Rough figures, taken from calculations and perturbed at random

h-BN, complex formed by C replacing B and C replacing B; approximate DFT-HSE06; binding energy (positive if they attract) (C_B(0) + C_B(+1) → C_B–C_B(+1)): -0.14 eV
zinc-blende GaAs (F-43m), S on As's site next to Sn on Ga's site; approximate DFT-HSE06; binding energy (positive if they attract) (between neutral defects): 0.51 eV
monoclinic ZrO2 (P21/c), C on O's site next to N on O's site; approximate DFT-HSE06 (remark: a level of C_O–N_O may be missing); binding energy (positive if they attract) (between neutral defects): 2.77 eV
4H-SiC (P63mc), Ti on Si's site next to a vacancy of C; approximate DFT-HSE06; binding energy (positive if they attract) (Ti_Si(0) + v_C(+1) → Ti_Si–v_C(+1)): 1.98 eV
beta-Si3N4, complex formed by Mg replacing Si and O replacing N; approximate DFT-HSE06; binding energy (positive if they attract) (Mg_Si(-1) + O_N(+1) → Mg_Si–O_N(0)): 1.76 eV
A-La2O3, complex formed by Hf replacing La and N replacing O; approximate DFT-HSE06 (remark: a level of Hf_La(0) may be missing); binding energy (positive if they attract) (between neutral defects): 3.19 eV
HfZrO4 (Pc), Si on Hf's site next to Ta on Hf's site, an ordered alloy; approximate DFT-HSE06; binding energy (positive if they attract) (Si_Hf(+1) + Ta_Hf(+1) → Si_Hf–Ta_Hf(+2)): -0.43 eV
Ge-I, complex formed by Bi at a substitutional site and C at a substitutional site; approximate DFT-HSE06; binding energy (positive if they attract) (Bi_Ge(+1) + C_Ge(0) → Bi_Ge–C_Ge(+1)): -0.03 eV